Machine-learning estimates, not calculations

Within ML-predicted HSE06, Si occupying one O site and substitutional Si on the Hf site side by side in HfO2 (Pca21) (remark: shallow levels aren't counted) is found to have a position of the 0/-2 level above the VBM of 3.63 eV.

Within surrogate HSE06, a complex of Cl substituting for C and substitutional N on the C sublattice in cubic diamond (C) (remark: shallow levels aren't counted) is found to have a transition level above valence band (0/-1) of 4.46 eV.

Within estimated HSE06, a vacancy on the N sublattice and one Ni atom in an interstitial position on neighbouring sites in wurtzite GaN (P63mc) (remark: shallow levels aren't counted) is found to have a E(+2/+1) − E_VBM of 1.17 eV.

The nearest-neighbour configuration of Ca substituting for Al and Sn on the Al sublattice in wurtzite AlN (P63mc) was studied in ML-estimated HSE06 (remark: shallow levels aren't counted), where its +2/+1 level relative to the VBM equals 0.11 eV.

Within ML-predicted HSE06, Ta on Ge's site next to a vacancy of O in rutile GeO2 (P42/mnm) (remark: shallow levels aren't counted) is found to have an energy of the +1/0 transition above the valence band top of 3.66 eV.

Within ML-estimated HSE06, Ag substituting for Ge and a single N interstitial on neighbouring sites in Ge-I (remark: shallow levels aren't counted) is found to have a thermodynamic 0/-1 level above the valence band of 0.35 eV.

The O_i defect paired with the Cu-on-Ga substitution at nearest-neighbour distance in β-Ga2O3 was studied in ML-HSE06 (remark: shallow levels aren't counted), where its -2/-4 level relative to the VBM equals 3.97 eV.

Within ML-estimated HSE06, a nearest-neighbor pair of an extra, interstitial O atom and Te substituting for O in α-Al2O3 (R-3c) (remark: shallow levels aren't counted) is found to have a transition level above valence band (+1/0) of 2.49 eV.

Within ML-predicted HSE06, substitutional C on the B site next to the Sr_B substitutional defect in cubic BN (remark: shallow levels aren't counted) is found to have a transition level above valence band (+1/0) of 1.11 eV.

The Si-on-Zr substitution adjacent to substitutional La on the Hf site in HfZrO4 (Pc) (an ordered alloy) was studied in ML-predicted HSE06 (remark: shallow levels aren't counted), where its ε(+2/+1) above the valence band maximum equals 0.47 eV.

The Mn_Zr-Fe_i complex in monoclinic ZrO2 was studied in ML-estimated HSE06 (remark: shallow levels aren't counted), where its position of the +1/0 level above the VBM equals 2.44 eV.

The nearest-neighbour pair of the S_C substitutional defect and the Ru_C substitutional defect in 4H-SiC (P63mc) was studied in ML-estimated HSE06 (remark: shallow levels aren't counted), where its ε(+2/+1) above the valence band maximum equals 1.89 eV.

Interstitial N as a nearest neighbour of the Na_i defect in bulk 2H-WSe2 was studied in estimated HSE06 (remark: shallow levels aren't counted), where its transition level above valence band (+1/0) equals 0.43 eV.

The first-neighbour pair formed by C at a site normally held by Zn and substitutional Ti on the Zn site in wurtzite ZnO was studied in estimated HSE06 (remark: shallow levels aren't counted), where its ε(+4/+2) referenced to the valence band edge equals 1.39 eV.

Within ML-predicted HSE06, the Sn_Si-V_Si complex in α-quartz SiO2 (remark: shallow levels aren't counted) is found to have a transition level above valence band (-1/-2) of 4.95 eV.

Within ML-predicted HSE06, Cl replacing an As atom next to Te on the As site in zinc-blende GaAs (remark: shallow levels aren't counted) is found to have a transition level above valence band (+3/+1) of 0.62 eV.

A complex of a Fe atom occupying a Si site and a H_i interstitial in beta-Si3N4 was studied in estimated HSE06 (remark: shallow levels aren't counted), where its -1/-3 level relative to the VBM equals 4.65 eV.

Within ML-HSE06, a F interstitial beside a C atom occupying a P site in zinc-blende InP (remark: shallow levels aren't counted) is found to have a thermodynamic 0/-2 level above the valence band of 0.99 eV.

Within surrogate HSE06, the Te_O substitutional defect as a nearest neighbour of one Si atom in place of a host Y atom in bixbyite Y2O3 (remark: shallow levels aren't counted) is found to have a location of ε(-2/-3) above the valence band edge of 5.62 eV.

An interstitial Be atom and the S-on-Se substitution on neighbouring sites in zinc-blende ZnSe was studied in ML-estimated HSE06 (remark: shallow levels aren't counted), where its ε(+2/0) referenced to the valence band edge equals 1.98 eV.

An interstitial Fe atom with Sc substituting for Mg as its nearest neighbour in rock-salt MgO was studied in ML-estimated HSE06 (remark: shallow levels aren't counted), where its 0/-1 thermodynamic level (from VBM) equals 6.38 eV.

A nearest-neighbor pair of a Cu_i interstitial and C at an O site in hexagonal La2O3 was studied in ML-estimated HSE06 (remark: shallow levels aren't counted), where its ε(+7/+5) referenced to the valence band edge equals 2.34 eV.

N on O's site next to interstitial Fe in rutile SnO2 was studied in ML-HSE06 (remark: shallow levels aren't counted), where its ε(+1/0) referenced to the valence band edge equals 2.63 eV.

Substitutional Mg on the Ce sublattice next to Nb replacing a Ce atom in ceria (CeO2) (Fm-3m) was studied in surrogate HSE06 (remark: shallow levels aren't counted), where its transition level for -1/-2 relative to the VBM equals 3.35 eV.